ML estimates for materials that may not exist (not simulated directly).

calcium iodide (0001) [P-3m1]/antimony selenide (100) [Pnma] interface by ML-r2SCAN+rVV10 (remark: this method failed a lab check) → work of interfacial separation 0.16 J m-2
zinc metagermanate (0001) [R-3]/RbTmS2(0001) [R-3m] interface by ML-r2SCAN+rVV10 (remark: this method failed a lab check) → work of interfacial separation 0.65 J m-2
cadmium tin phosphide (110) [I-42d]/aluminum nitride (11-20) [P6_3mc] interface by ML-r2SCAN+rVV10 (remark: this method failed a lab check) → work of interfacial separation 1.13 J m-2
6H silicon carbide (0001)B/Cu3Al(001) [Pmmn] interface by ML-r2SCAN+rVV10 (remark: this method failed a lab check) → work of interfacial separation 3.26 J m-2
cesium hexachloroplumbate(IV) (110) [Fm-3m]/germanium monosulfide (100) [Pnma] interface by ML-r2SCAN+rVV10 (remark: this method failed a lab check) → work of interfacial separation 0.26 J m-2
Fd-3m ZnGa2O4(100) on R-3m NaYS2(0001) by ML-r2SCAN+rVV10 (remark: this method failed a lab check) → work of interfacial separation 1.05 J m-2
HfMo2(111) [Fd-3m]/tin dioxide (100) [P4_2/mnm] interface by ML-r2SCAN+rVV10 (remark: this method failed a lab check) → work of interfacial separation 5.00 J m-2
diyttrium carbide (10-14) [R-3m]/Sb2Te2Se(0001) [R-3m] interface by ML-r2SCAN+rVV10 (remark: this method failed a lab check) → work of interfacial separation 1.52 J m-2
erbium antimonide (100) [Fm-3m]/gold(100) [Fm-3m] interface, fit 4 by ML-r2SCAN+rVV10 (remark: this method failed a lab check) → work of interfacial separation 1.83 J m-2
Fm-3m LaBi(100) on C2/c Pd5B2(201) by ML-r2SCAN+rVV10 (remark: this method failed a lab check) → work of interfacial separation 2.05 J m-2
zinc selenide (110) [F-43m]/K2HgO2(001) [I4/mmm] interface by ML-r2SCAN+rVV10 (remark: this method failed a lab check) → work of interfacial separation 0.17 J m-2
zirconium disilicide (010) [Cmcm]/InGaAs2(100) [P-4m2] [zincblende (110)] interface by ML-r2SCAN+rVV10 (remark: this method failed a lab check) → work of interfacial separation 1.89 J m-2
lanthanum scandate (100) [Pnma]/arsenic telluride (100) [C2/m] interface by ML-r2SCAN+rVV10 (remark: this method failed a lab check) → work of interfacial separation 0.35 J m-2
titanium(10-10) [P6_3/mmc]/Sr4P2O(001) [I4/mmm] interface by ML-r2SCAN+rVV10 (remark: this method failed a lab check) → work of interfacial separation 1.66 J m-2
beryllium fluoride (10-10) [P3_121]/magnesium aluminate (111) [Fd-3m] interface, fit 2 by ML-r2SCAN+rVV10 (remark: this method failed a lab check) → work of interfacial separation 2.47 J m-2
P-3m1 La2O3(0001) on F-43m HoNiSb(100) by ML-r2SCAN+rVV10 (remark: this method failed a lab check) → work of interfacial separation 1.31 J m-2